Machine-learning estimates, not calculations

We ran ML-r2SCAN+rVV10 on HoS(100) with an YGe₃(010) overlayer and found that its work of interfacial separation is 2.26 J/m^2.
When BaCu₂Se₂(100) with a KPrS₂(0001) overlayer is calculated with ML-r2SCAN+rVV10, the work of interfacial separation is 0.69 J/m^2.
When Yb(100) with an YPt₂(111) overlayer is calculated with ML-r2SCAN+rVV10, the work of interfacial separation is 3.02 J/m^2.
When Ba₃SnO(110) with a CoSi(110) overlayer is calculated with ML-r2SCAN+rVV10, the work of interfacial separation is 1.41 J/m^2.
We ran ML-r2SCAN+rVV10 on BeS(111)A with a BAs(111)B overlayer and found that its work of interfacial separation is 2.72 J/m^2.
When SiC(100) (F4̄3m) with a Mg₂Si(110) overlayer is calculated with ML-r2SCAN+rVV10, the work of interfacial separation is 3.28 J/m^2.
We ran ML-r2SCAN+rVV10 on Mo₂N(001) with a Tc(101̄1) overlayer and found that its work of interfacial separation is 4.37 J/m^2.
When MgAu(110) with a NiTe₂(0001) overlayer is calculated with ML-r2SCAN+rVV10, the work of interfacial separation is 1.02 J/m^2.
When Pmmn TaNi3(001) on Fm-3m InTe(111) is calculated with ML-r2SCAN+rVV10, the work of interfacial separation is 2.28 J/m^2.
We ran ML-r2SCAN+rVV10 on Tl(0001) on Bi2O3(−101) (bismite structure) (remark: this method failed a lab check: a work of adhesion's change between two substrates) and found that its work of separation (WoS) is 0.57 J/m^2.
We ran ML-r2SCAN+rVV10 on Pt(001) on Ni2Si(210) (Co2Si structure) (remark: this method has passed no lab check, and failed one on pairs that react) and found that its work of separation (WoS) is 4.45 J/m^2.
When Fm-3m Ag(100) on C2/m BiSe2(100) is calculated with ML-r2SCAN+rVV10 (remark: this method failed a lab check: work of separation), the work of interfacial separation is 1.18 J/m^2.
When MgTe₂(100) with a MnS(100) overlayer is calculated with ML-r2SCAN+rVV10, the work of interfacial separation is 0.47 J/m^2.
When YbIn(100) with a TaNi₂(110) overlayer is calculated with ML-r2SCAN+rVV10, the work of interfacial separation is 3.06 J/m^2.
We ran ML-r2SCAN+rVV10 on Au(100) with a HfSi₂(021) overlayer and found that its work of interfacial separation is 2.61 J/m^2.
We ran ML-r2SCAN+rVV10 on TbAs(100) with a ScSb(100) overlayer and found that its work of interfacial separation is 1.42 J/m^2.
When R3m NiS(02-21) on R3m GeTe(11-20) is calculated with ML-r2SCAN+rVV10 (remark: this method failed a lab check: work of separation), the work of interfacial separation is 0.76 J/m^2.
When trigonal SiO₂(101̄0) with a ZrSe₃(001) overlayer is calculated with ML-r2SCAN+rVV10, the work of interfacial separation is 0.41 J/m^2.
When Hf₅Ge₃(101̄0) with a Ca(100) overlayer is calculated with ML-r2SCAN+rVV10, the work of interfacial separation is 1.88 J/m^2.
We ran ML-r2SCAN+rVV10 on Al(111)/SrO(110) (remark: this method failed a lab check: a work of adhesion's change between two substrates) and found that its work of separation (WoS) is 1.61 J/m^2.
When MgWO₄(010) with a RuAl(100) overlayer is calculated with ML-r2SCAN+rVV10 (remark: this method failed a lab check: work of separation), the work of interfacial separation is 1.32 J/m^2.
We ran ML-r2SCAN+rVV10 on ZrB₁₂(110) with a TiRe(110) overlayer and found that its work of interfacial separation is 5.73 J/m^2.
We ran ML-r2SCAN+rVV10 on LaS(100) with a VB₂(101̄2) overlayer and found that its work of interfacial separation is 2.2 J/m^2.
We ran ML-r2SCAN+rVV10 on TmAu(100) with an Au(100) overlayer and found that its work of interfacial separation is 3.41 J/m^2.
We ran ML-r2SCAN+rVV10 on YRh₂(100) with a PrPt₂(100) overlayer and found that its work of interfacial separation is 4.39 J/m^2.
We ran ML-r2SCAN+rVV10 on P-3m1 MgBe2N2(0001) on F-43m InAs(110) and found that its work of interfacial separation is 0.36 J/m^2.
When TiC(100) with a WP₂(021) overlayer is calculated with ML-r2SCAN+rVV10, the work of interfacial separation is 1.63 J/m^2.
We ran ML-r2SCAN+rVV10 on F-43m VFeSb(100) on I-42d ZnGeAs2(100) and found that its work of interfacial separation is 2.53 J/m^2.
When TiSe₂(0001) with a Sb₂Te(0001) overlayer is calculated with ML-r2SCAN+rVV10, the work of interfacial separation is 0.32 J/m^2.
We ran ML-r2SCAN+rVV10 on Hf₅Si₃(101̄0) with a NiAl(110) overlayer and found that its work of interfacial separation is 3.75 J/m^2.
We ran ML-r2SCAN+rVV10 on Tl(0001)/WB(112) (remark: this method has passed no lab check, and failed one on pairs that react) and found that its work of separation (WoS) is 1.49 J/m^2.
We ran ML-r2SCAN+rVV10 on BP(111)B with a Na₂O(111) overlayer and found that its work of interfacial separation is 1.44 J/m^2.